rhombohedral GaAlBeSe4 (space group R3) / ML-r²SCAN+rVV10 / electron mass (in the ab plane): 0.34 m_e
KGaHfCl6 (space group P-31c) / ML-r²SCAN+rVV10 / electron mass (in the ab plane): 6.6 m_e
tetragonal Li2TlH9OsO9 (space group I4) / ML-r²SCAN+rVV10 / electron mass (in the ab plane): 5.9 m_e
LiZr2(AsO4)3 (space group R-3c) / ML-r²SCAN / electron mass (in the ab plane): 2.42 m_e
tetragonal CuLiK4O2Se (space group P4/mmm) / ML-r²SCAN+rVV10 / electron mass (in the ab plane): 0.79 m_e
rhombohedral InYBa3S6 (space group R-3c) / ML-r²SCAN+rVV10 / electron mass (in the ab plane): 0.82 m_e
KNdSe2 (space group R-3m) / ML-r²SCAN+rVV10 / electron mass (in the ab plane): 0.48 m_e
trigonal CrAlAg2O4 (space group P-3m1) / ML-r²SCAN+U / electron mass (in the ab plane): 0.74 m_e
trigonal ScCdLiF6 (space group P-31c) / ML-r²SCAN / electron mass (in the ab plane): 0.70 m_e
LiKTl2Cl8 (space group I-4) / ML-r²SCAN+rVV10 / electron mass (in the ab plane): 0.70 m_e
tetragonal PaSbS4 (space group I4_1/a) / ML-r²SCAN+U / electron mass (in the ab plane): 7.5 m_e
rhombohedral TmScZnO4 (space group R3m) / ML-r²SCAN / electron mass (in the ab plane): 0.45 m_e